amorphous Si49Al35La16 oxide by ML-r2SCAN+rVV10 (remark: a learned potential made the glass) -> mass density (ρ) 3.3 g cm⁻³
SnSb2Te4(0001) with a SnO2(100) overlayer by ML-r2SCAN+rVV10 (remark: this method failed a lab check) -> ideal work of separation 0.3 J m⁻²
BaTe3O8 in C2/c, F on O's site, in the growth that favours it most by ML-r2SCAN with HSE06 band edges (remark: further charges may be stable) -> formation energy for EF in the middle of the band gap 0.6 eV
C7H9SnCl2As in C2/m by ML-r2SCAN+rVV10 -> CBM effective mass 1.9 mₑ